Surrogate-model predictions

Interstitial Pd (Pd$_\text{i}$) diffusion in monoclinic HfO$_2$ (P2$_1$/c) (q = +2) was studied in ML-estimated r2SCAN, where its migration barrier equals 3.68 eV.